Surrogate-model predictions

| Formula | Symmetry | System | Theory | Binding energy of the pair in charge state 0 [eV] |
|---|---|---|---|---|
| diamond-cubic Ge | Fd-3m | complex of a B atom occupying a Ge site and a Sb atom occupying a Ge site | ML-HSE06 | 0.34 |